Neural-network predictions for materials that may not exist (not first-principles results):

| crystal | symmetry | case | method | remark | result |
|---|---|---|---|---|---|
| LaGdO3 | R3c | - | ML-r2SCAN | - | largest gap in the phonon spectrum 35 1/cm |
| Pt3In3Zn3V2Be3 | P4mm | - | ML-HSE06 | - | energy by which FM order is favored over the best competing order -72 meV per magnetic atom |
| CuCoV2O7 | P1 | - | ML-r2SCAN+U and HSE06 | - | largest shear piezoelectric strain coefficient 9.8 pC/N |
| Cu4KI5 | C222_1 | - | ML-HSEsol, of the electrons alone, at long wavelengths | - | n_max − n_min 0.044 |
| HgCdLi4Ge2S8 | C2/c | - | ML-HSE06 | - | predicted Eg (direct) 3.14 eV |
| AuAgCa4O | Cmcm | - | ML-r2SCAN | - | average imaginary part of the interband relative permittivity (800–2500 nm) 28.2 |
| Ni2Y3Sm3La2Te7S7 | P-1 | calculated at 300 K | ML-r2SCAN | - | ω at 50% κph accumulation 35.7 1/cm |
| AlGa2Sc8 | C2/m | - | ML-r2SCAN | - | unscreened intraband plasma energy 1.65 eV |
| Os12Y2P7 | P-6 | - | ML-r2SCAN | - | electronic density of states at the Fermi level N(EF) 0.368 per eV per atom |
| Al2PdMn | Pmmm | - | ML-r2SCAN | - | elastic stiffness C66 100.5 GPa |
| BiYMgO6 | P-31c | - | ML-r2SCAN+U shifted to the HSE06 gap | - | double refraction for 589 nm light 0.140 |
| Mn2TmGe2 | I4/mmm | - | ML-r2SCAN | 4f moments left out | site magnetic moment (max.) 3.41 μ_B |
| Zn4MgP2 | Cmmm | - | ML-r2SCAN | - | ε2^inter(1.25 eV) 8.5 |
| V3CrC2Ge2 | P3m1 | - | ML-r2SCAN | - | elastic stiffness C44 144.2 GPa |
| In5NiCo4 | P4/mmm | - | ML-r2SCAN | - | vl 4.63 km s⁻¹ |
| Be3Te2Se | P3m1 | - | ML-r2SCAN+rVV10 | - | net spin moment 0.000 μ_B/atom |